Surrogate-model predictions

## bixbyite Sc2O3, 1NN complex of the Cu-on-Sc substitution with the Ca-on-Sc substitution
surrogate HSE06 results
remark: shallow levels aren't counted
location of ε(-1/-2) above the valence band edge: 1.98 eV